ordered Li₃Zr₀.₆₂₅Ti₄.₃₇₅B in Pmn2₁ by ML-PBEsol => bulk elastic modulus 58 GPa
amorphous zinc indium gallium aluminum oxide (Zn₀.₂₉In₀.₂₈Ga₀.₂₅Al₀.₁₈O₁.₃₅₅) by ML-r2SCAN+rVV10 (remark: a learned potential made the glass) => density 5.44 g cm⁻³
Cs2AgF8 in C2/m by ML-r2SCAN => ΔHf -1.68 eV per atom
Cd4TlAs3 in R-3m by ML-r2SCAN => predicted bandgap energy 0.00 eV